Surrogate-model predictions

At the ML-HSE06 level, Ru substituting Si and migrating via a Si vacancy in the +1 charge state in 4H-SiC shows a migration enthalpy of 5.06 eV. At the ML-HSE06 level, a nearest-neighbor pair of interstitial Cr and the Ga vacancy in β-Ga2O3 (remark: shallow levels aren't counted) shows a +1/0 ionization level above the VBM of 2.08 eV. At the ML-HSE06 level, the Na interstitial paired with W at a site normally held by Hf at nearest-neighbour distance in monoclinic HfO2 (space group P21/c) shows a binding energy in the neutral charge state of 1.14 eV. At the estimated HSE06 level, Mo on Al's site next to Sr on Al's site in wurtzite AlN (space group P63mc) (remark: shallow levels aren't counted) shows a transition level above valence band (-1/-2) of 5.13 eV.